Estimates, from a fitted model

compound | ML-estimated polycrystalline bulk modulus [gigapascals]
Au8Sn = 137
N2Ni2 = 200
F2 = 4.01
Ga8Na2S3Te10 = 27.3
Ca3Rh2Sn15 = 60
Ti4Co4Ge2C7 = 206
As3CaP3Ta3 = 135
CrGeO3 = 131